crystal & symmetry & case & theory & IP [eV] \\
\hline
Sr3Ga3P5 & P-1 & (010) surface, from the bulk band edges & ML-DFT-r2SCAN & 3.88 \\